Source of all values: a machine-learned model estimating the named method's output, not calculations or measurements. Some random noise has been added.

The ML-predicted r2SCAN relaxed adhesion energy (work per area to split the interface, minimized over which surface keeps the impurity) for a layer of Cr(110) on a substrate of TiB(101) (FeB structure) with 2.9 atoms/nm² of N sandwiched between them (remark: not checked against measurements) is 3.48 J/m2.
In the case of Sn(100) in contact with HfSi(210) (FeB structure) across an interface containing 8.5 N atoms per square nanometre (remark: this method has passed no lab check, and failed one on pairs that react), the relaxed work of separation (impurity left on the energetically preferred surface) from ML-predicted r2SCAN+rVV10 is 0.92 J/m2.
Note that the ML-predicted r2SCAN interfacial work of separation (both surfaces relaxed, impurity retained by the one that binds it more strongly) for Fe2P-type Pd2Si(0001) covered first with 6.9 Al atoms per square nanometre and then with W(110) (remark: not checked against measurements) is 3.7 J/m2.
Note on the Pd(111)/polar orthorhombic hafnia-type ZrO2(210) interface with a sheet density of 6.0e14 Cl atoms per cm² (remark: not checked against measurements): relaxed interfacial work of separation with ML-predicted r2SCAN is 0.2 J/m2.
The predicted relaxed interfacial work of separation for Pt(111) on CaF2(111) (fluorite structure) with 0.23 ML of H trapped beneath the film (remark: not checked against measurements), using ML-predicted r2SCAN, is about 0.16 J/m².
The entry for the interface between Cr(110) and HfO2(111) (baddeleyite structure) containing 4.1 atoms/nm² of Mg (remark: this method failed a lab check: a work of adhesion's change between two substrates) records the ML-predicted r2SCAN+rVV10 relaxed adhesion energy (work per area to split the interface, minimized over which surface keeps the impurity) as 1.2 J/m².
When Ga2O3(010) (β-gallia structure) covered first with O at a dose of 1.3e15 cm^-2 and then with Cu(111) (remark: not checked against measurements) is treated with ML-predicted r2SCAN, the work of separation after relaxation is 0.87 J/m2.
The short answer is that the ML-predicted r2SCAN relaxed interfacial work of separation for the Pd(111)/rutile-type IrO2(110) interface with Cl at an areal density of 7.5 nm^-2 (remark: not checked against measurements) is 0.66 J/m².
For reference, the ML-predicted r2SCAN relaxed film-substrate work of separation for Pb(001) bonded to Ti-ended 211 MAX-type Ti2AlC(0001) with 3.1 atoms of B per square nanometre in between (remark: not checked against measurements) is 2.03 J/m².
For reference, the ML-predicted r2SCAN relaxed work of separation (impurity left on the energetically preferred surface) for an overlayer of Sn(100) on LiF(001) (rock salt structure) with 7.0 atoms of H per square nanometre at the buried interface (remark: not checked against measurements) is 0.0 J/m2.
